Formula; Space group; System; Method; Remark; Result
BaCa2Hf2O7; I4/mmm; -; ML-r²SCAN; -; ε_inf 4.0
Ga2GeO5; C2/c; -; ML-r²SCAN, quasi-harmonic to first order; -; average linear CTE at 300 K (r2SCAN) 7 10⁻⁶/K
interface between ScGa2 and GaAs(110); -; -; ML-r²SCAN; -; γ_int 0.5 J/m2
Hf8ScIn2N3O2; P-42m; (102) facet; ML-r²SCAN; -; work function Φ 3.5 eV
film of Pd2Ge(10-10) (P-62m) on Sr3V2O8(0001) (R-3m); -; -; ML-r²SCAN+rVV10 with HSE06 band edges; this method failed a lab check; n-type Schottky barrier 1.7 eV
PbS(111) (Fm-3m) grown on K2PdCl4(001) (P4/mmm); -; -; ML-r²SCAN+rVV10 with HSE06 band edges; -; valence band offset of the film with respect to the substrate 2.5 eV
AuCl (aurous chloride); I41/amd; vacant gold site; ML-r²SCAN+rVV10 with HSE06 band edges; further charges may be stable; (0/-) acceptor level above the valence band 0.2 eV
film of LaS(100) (Fm-3m) on Zr3GeO8(101) (I-42m); -; -; ML-r²SCAN+rVV10 with HSE06 band edges; this method failed a lab check; n-type Schottky barrier 0.9 eV
LaMoO3; R-3; -; ML-r²SCAN+rVV10; -; predicted band-gap energy 1.6 eV
RbOH·3H2O; P21/c; neutral H vacancy, H-rich; ML-r²SCAN; -; formation energy 2.4 eV
SiSe2(010) (Ibam) with a NaF(100) (Fm-3m) overlayer; -; -; ML-r²SCAN+rVV10; this method failed a lab check; work of separation 0.2 J/m2
Ga3Nb8Mn4S24; P1; -; ML-HSE06; -; predicted band-gap energy 0.3 eV
amorphous In–Sb–S (28 at.% In, 47 at.% Sb and 25 at.% S); -; -; ML-r²SCAN+rVV10; a learned potential made the glass; Young's modulus E 37 GPa
amorphous Sn62Zn23Hf11Si4 oxide; -; -; ML-r²SCAN; a learned potential made the glass; static dielectric constant ε_0 15
IrO2(110)/monolayer SnS; -; -; ML-r²SCAN+rVV10 with HSE06 band edges; this method failed a lab check; n-type Schottky barrier 1.1 eV
K2MnP2O7; P21/c; -; ML-r²SCAN+U; -; conduction-band effective mass 0.5 m₀
Ge5Se7; C2/m; -; ML-r²SCAN; -; shear modulus G 13 GPa
Pt2GeO6; P42/mnm; (110) facet, from the bulk band edges; ML-HSE06; -; ionisation energy 8.3 eV
Li3In3P2Os2S8; Pm-3m; -; ML-G0W0 with spin-orbit coupling; -; predicted band-gap energy 1.2 eV
Sr6HfO8; Fm-3m; vacancy-mediated strontium self-diffusion, ion charge: 2, path: the easiest; ML-r²SCAN on a learned potential's paths; -; migration energy barrier 1.1 eV
amorphous Ta58Si23Mg19 oxide; -; -; ML-r²SCAN with HSE06's shift; "a learned potential made the glass; this method failed a lab check"; predicted Tauc gap 4.9 eV
amorphous Si-Al-O-N (cation ratio Si:Al = 78:22, N/(N+O) = 0.16); -; -; ML-r²SCAN; a learned potential made the glass; static dielectric constant ε_0 5.2
Mn2PdPt; Cmmm; (110) facet; ML-r²SCAN; -; surface energy σ 1.9 J/m2
Y5Sn5As8P4; C2/m; -; ML-r²SCAN; -; shear modulus G 40 GPa
Si2GeH2N2; P3m1; (01-11) surface; ML-r²SCAN; -; ionisation energy 5.1 eV
CuGeTlP3; Cc; -; ML-HSE06 with spin-orbit coupling; -; predicted band-gap energy 0.0 eV
Fe3B7O13Cl; R3c; (02-21) surface, from the bulk band edges; ML-HSE06; -; ionisation energy 6.9 eV
TiO2 (titanium(IV) oxide); C2/m; hydrogen in an interstitial position, in the growth that favours it most; ML-r²SCAN with HSE06 band edges; further charges may be stable; defect formation energy E^f for a mid-gap Fermi level -0.4 eV
Ta–Fe–Ca–Au glass (75 at.% Ta, 10 at.% Fe, 9 at.% Ca and 6 at.% Au); -; -; ML-r²SCAN; a learned potential made the glass; formation energy 0.2 eV/atom
Cs2SnSb2S6; P-1; (12-2) facet; ML-r²SCAN+rVV10; -; ionisation energy 4.9 eV
Th2Zn17; P42/mnm; -; ML-r²SCAN, quasi-harmonic to first order; -; average linear CTE at 300 K (r2SCAN) 17 10⁻⁶/K
Tl2B3Pt6Rh6; Imm2; -; ML-r²SCAN; -; average linear thermal expansion coefficient at 300 K 10 10⁻⁶/K